- Rb2NaYO3 (space group Cmme): ML-r2SCAN hole mass (along c) 4.3 m_e
- ZrPdOZn (space group I-4m2): ML-r2SCAN resistivity times mean free path along worst axis 86 ×10⁻¹⁶ Ω m²
- Zn2CrRh (space group P4/mmm): ML-r2SCAN interband ε2 (1.5 eV) 27.5
- Hf4Zr6Al3Si3C3 (space group P21/m): ML-r2SCAN longitudinal sound speed 6.12 km/s
- Nb16Pd8O33 (space group I-4): ML-r²SCAN+U elastic constant (C44) 50.3 GPa
- La3CuO5 (space group Pnma): ML-r2SCAN magnetisation 0.005 T
- NaYO2 (space group I41/amd), (100) surface, from the bulk band edges: ML-HSE06 electron affinity -0.30 eV
- KInW2O8 (space group P2/c): ML-r2SCAN minimum lattice thermal conductivity 0.88 W/(m K)
- TlZn(SO4)Br (space group P21/c): ML-r²SCAN + spin-orbit coupling valence spin splitting 0.00 meV
- LuNb2C3 (space group P-3m1): ML-r2SCAN vibrational free energy (200 K) 58.4 meV/atom
- Cs2ZnZrSe4 (space group Fddd): ML-r²SCAN+rVV10 and r²SCAN hole polaron binding 73 meV
- NbCr2Si (space group Pmc21): ML-r2SCAN elastic constant (C44) 126.7 GPa
- ScCu2SnGe2 (space group P-3m1): ML-r2SCAN transverse sound speed 2.36 km/s
- Cu6Sn3Pd5Au10 (space group R3m): ML-r2SCAN interband ε2 (1.25 eV) 18.1
- SrSnGe2O7 (space group C2), at 300 K: ML-r2SCAN four phonon percent of heat carrying phonons scattering 14.8
- Sn3Hf3Ir2 (space group R32): ML-r2SCAN interband ε2 (1 eV) 23.2
- Hf2Mg2CuFeAu2 (space group P-4m2): ML-r2SCAN interband ε2 (1.25 eV) 21.0
- V2SnC (space group P63/mmc): ML-r2SCAN cohesive energy 5.43 eV/atom
- Ba3Mg2Fe(SiO3)6 (space group P-1): ML-r2SCAN cohesive energy 6.17 eV/atom
- CaY2HfAs4 (space group P2/m): ML-r²SCAN+rVV10 reflectance (550 nm) 38.3 %
- HgBi2Ta2O9 (space group Cmc21), for T = 300 K: ML-r2SCAN frequency below which heat is carried (90%) 410 cm-1
- Ti4TcIr3 (space group P4/mmm): ML-r2SCAN cohesive energy 6.66 eV/atom
- CsErO2 (space group R-3m): ML-r2SCAN mean sound speed 2.81 km/s
- Ta2VCrO9 (space group P-3), for T = 300 K: ML-r2SCAN tunnelling percent of conductivity 9.1
- Ra2ScOsO6 (space group Fm-3m): ML-r2SCAN Curie Weiss temperature -409 K
- La2Pd3PtIn2 (space group P3m1): ML-r2SCAN absorption of a small sphere in water (400 to 700 nm) 22.9 μm²/μm³
- YRhIn4As (space group P4/mmm): ML-r2SCAN elastic constant (C12) 45 GPa
- ZrRhCuSn (space group I-4m2): ML-r2SCAN permittivity at 633 nm (ε1) 7.2
- Ac6HgSe10 (space group R-3m): ML-r²SCAN+rVV10 mean sound speed 1.87 km/s
- K6HBr5 (space group C2/m), for T = 300 K: ML-r²SCAN+rVV10 lattice thermal diffusivity 0.80 mm²/s
- Sr2NiPdP2 (space group P-6m2): ML-r2SCAN reflectance (dip in reflectance) 31.6 %
- K2RbMnF7 (space group P-1): ML-r²SCAN+U and HSE06 total infrared intensity 2201 km/mol